Properties predicted by machine learning for materials that may not exist

compound  symmetry  method  predicted band gap [eV]
Ca6PtO8  Fm-3m  ML-r2SCAN meta-GGA  2.34
Ge4As3  R-3m  ML-r2SCAN+rVV10  0.00